# Values estimated by a neural network (not first-principles results)

Crystal & Symmetry & System & Functional & Remark & Result \\
\hline
Sb & Fd$\bar{3}$m, #227 & P in dilute solid solution & ML-r2SCAN & - & solution energy referenced to the solute's elemental chemical potential 0.5 eV \\
Y$_{2}$ZrO$_{5}$ & Cmcm, #63 & - & ML-r2SCAN & - & r2SCAN electronic dielectric constant 3.7 \\
Na3TcN3 & P21/c & - & ML-r2SCAN & - & estimated bandgap 1.7 eV \\
Ba3Sr3N2F6 & R3 & - & ML-r2SCAN & - & CBM effective mass 0.5 m_e \\
CuNiSn$_{5}$ & P4/nbm, #125 & - & ML-r2SCAN & - & plasma frequency 5.9 eV \\
InSiS3 & P-31m & - & ML-r2SCAN+rVV10 & - & lattice contribution to the thermal conductivity at room temperature (directional average, single isotope per element, r2SCAN + BTE) 6 W/mK \\
tetragonal Ca$_{4}$As$_{2}$O (001) with a cubic CdTe (110) overlayer & - & - & ML-r2SCAN+rVV10 & this method failed a lab check & ideal work of separation (W$_{sep}$) 0.6 J m-2 \\
amorphous Al42Mg35Zn13Si10 oxide & - & - & ML-r2SCAN with HSE06's shift & a learned potential made the glass; this method failed a lab check & estimated Tauc gap 4.5 eV \\